crystal  symmetry  method  remark  result
W78Ta22 glass  -  ML-r²SCAN  a learned potential made the glass; the modulus is about 15% above a fully relaxed glass's  Young's modulus E 211 GPa
amorphous Sb50Ta40Sc10 oxide  -  ML-r²SCAN  a learned potential made the glass  ΔE_f -2.36 eV atom⁻¹
Cu(001) bonded to Sr-terminated SrZrO3(010)  -  ML-r²SCAN+rVV10 with HSE06 band edges  -  n-type Schottky barrier height 1.88 eV
Ba0.5Pb0.5Hf0.75Sn0.25O3/SrTiO3 on a (001) KTaO3 substrate  -  an ML model of a dielectric-dependent hybrid+SOC  this method failed a lab check  VBM of Ba0.5Pb0.5Hf0.75Sn0.25O3 relative to SrTiO3 0.15 eV
YIrSeS2  Pnma, #62  ML-HSE06+D3  -  predicted energy gap 1.68 eV
Li2La2Mn2Al23Ni  Cmm2, #35  ML-r²SCAN  -  modulus of rigidity 59 GPa
BaLaInPS5  R-3c, #167  ML-r²SCAN+rVV10  -  electron effective mass m* 1.09 m_0
Na3Y(PO4)2  C2/m, #12  ML-r²SCAN  -  total (electronic + ionic) dielectric constant 11.4